ScCu (Pnma)
functional: ML-r2SCAN
E_f: -0.2 eV atom⁻¹

glassy BaO-Al2O3-La2O3-SiO2 (18.5 mol% Al2O3, 12.7 mol% SiO2 and 8.9 mol% La2O3, balance BaO)
functional: ML-r²SCAN+rVV10
remark: a learned potential made the glass
formation energy E_f: -3.3 eV atom⁻¹

P42/mnm CrO2(100) on P63/mmc MnTe(11-20)
functional: ML-r²SCAN+rVV10 with HSE06 band edges
remark: this method failed a lab check
Schottky barrier height for electrons: 1.2 eV

Sb4As3Te (Pm, monoclinic), neutral As vacancy defect (VAs), As-rich
functional: ML-r²SCAN+rVV10
E_f: 0.4 eV

interface between RuAl(110) and SrMoO4(112)
functional: ML-r²SCAN+rVV10
remark: this method failed a lab check
ideal work of separation (W_sep): 0.9 J m⁻²

glassy Al59H31O10 (ρ = 2.255 g/cm³)
functional: ML-r²SCAN+rVV10
remark: a learned potential made the glass
formation energy E_f: -0.5 eV atom⁻¹

Fe2HfSe4 (P3_121, trigonal), Nd incorporated on the Hf sublattice (NdHf)
functional: ML-HSE06
remark: further charges may be stable; 4f levels left out
charge-state transition level (0/1+) referenced to the VBM: 0.1 eV

Sr3ScP4 (Pc, monoclinic)
functional: ML-r²SCAN+rVV10
G: 31 GPa

Zr4Sc6Nb6Co9Ru15 (Pm, monoclinic)
functional: ML-r2SCAN
ωp: 2.4 eV

GaAs0.4375Sb0.5625/In0.875Ga0.125As0.1875P0.8125 interface, strained to InP (001)
functional: ML-HSE06 + spin-orbit coupling
remark: this method failed a lab check
conduction band offset ΔEc (positive if lower in GaAs0.4375Sb0.5625): -0.3 eV

glassy Te86S14
functional: ML-r²SCAN+rVV10
remark: a learned potential made the glass
formation energy E_f: 0.1 eV atom⁻¹

CrGaSn (Fdd2, orthorhombic)
functional: ML-r2SCAN
estimated electronic band gap: 0.0 eV